Machine-learning estimates, not calculations

The yttrium–beryllium complex (Y_Hf–Be_Hf) in monoclinic hafnium oxide was studied in ML-estimated HSE06, where its binding energy (Be_Hf^+ + Y_Hf^+ -> (Be_Hf-Y_Hf)^2+, energy released on pairing) equals 1.32 eV.
C on Si's site next to Zn on Si's site in HfSiO4 in I41/amd was studied in surrogate HSE06, where its binding energy (C_Si^0 + Zn_Si^- -> (C_Si-Zn_Si)^-, energy released on pairing) equals 0.76 eV.
Within ML-HSE06, N on Si's site next to interstitial Fe in diamond cubic Si in Fd-3m is found to have a binding energy (p-type limit, EF = Ev, energy released on pairing) of 0.55 eV.
Cu on Hf's site next to W on Hf's site in HfZrO4 in Pc (an ordered alloy) was studied in ML-estimated HSE06, where its binding energy (Cu_Hf^+ + W_Hf^2+ -> (Cu_Hf-W_Hf)^3+, energy released on pairing) equals 0.15 eV.
Within ML-HSE06, Be on Al's site next to Fe on Al's site in wurtzite AlN in P63mc is found to have a binding energy (neutral pair from neutral constituents, energy released on pairing) of 0.29 eV.
The phosphorus–fluorine complex (P_Cd–F_Te) in zincblende cadmium telluride in F-43m, cubic was studied in ML-predicted HSE06, where its binding energy (neutral pair from neutral constituents, energy released on pairing) equals 1.35 eV.
Fe on Ga's site next to Sb on Ga's site in wurtzite GaN in P63mc was studied in surrogate HSE06, where its binding energy (n-type limit, EF = Ec, energy released on pairing) equals 1 eV.
Within ML-predicted HSE06, the gallium–barium complex (Ga_Zn–Ba_In) in InGaZnO4 (IGZO) in P2/m, monoclinic (alloy in an ordered configuration) is found to have a binding energy (Ba_In^0 + Ga_Zn^+ -> (Ba_In-Ga_Zn)^+, energy released on pairing) of 0.12 eV.
The oxygen–oxygen complex (O_i–O_i) in 2H-tungsten diselenide was studied in estimated HSE06, where its binding energy (O_i^2- + O_i^0 -> (O_i-O_i)^2-, energy released on pairing) equals 0.48 eV.
Within estimated HSE06, the vacancy–nitrogen complex (v_N–N_B) in h-boron nitride is found to have a binding energy (EF = Ev + Eg/2, energy released on pairing) of 2.39 eV.
The strontium–phosphorus complex (Sr_Zn–P_O) in wurtzite zinc oxide in P6_3mc, hexagonal was studied in ML-predicted HSE06, where its binding energy (n-type limit, EF = Ec, energy released on pairing) equals -0.35 eV.
Within ML-HSE06, P on As's site next to interstitial O in zinc-blende GaAs in F-43m is found to have a binding energy (P_As^0 + O_i^0 -> (P_As-O_i)^0, energy released on pairing) of 0.4 eV.